Values estimated by a neural network for possibly hypothetical materials:

Sc2GeSi (P21/m), Ge and Si on each other's sites, charge: 0; ML-r2SCAN; close anti-site pair energy: 0.05 eV
AgHg2GaSe4 (I-42m, no. 121), one silver and one mercury atom with their lattice sites swapped, charge: 0; ML-r2SCAN; close anti-site pair energy: 0.15 eV
monoclinic Bi4Ti3O12, one titanium and one bismuth atom with their lattice sites swapped, charge: 0; ML-r2SCAN+U; close anti-site pair energy: 2.05 eV
SrZnF4 (I41/a), Sr and Zn on each other's sites, charge: 0; ML-r2SCAN; close anti-site pair energy: 1.41 eV
Ta3Ge (Pm-3n), Ge and Ta on each other's sites, charge: 0; ML-r2SCAN; close anti-site pair energy: 0.68 eV
RuCo7 (Fm-3m, no. 225), one cobalt and one ruthenium atom with their lattice sites swapped, charge: 0; ML-r2SCAN; close anti-site pair energy: -0.20 eV
Zr3Te4 (R-3, no. 148), one zirconium and one tellurium atom with their lattice sites swapped, charge: 0; ML-r2SCAN; close anti-site pair energy: 5.59 eV
CsAg2VSe3S (Ama2, no. 40), one silver and one selenium atom with their lattice sites swapped, charge: 0; ML-r2SCAN; close anti-site pair energy: 2.23 eV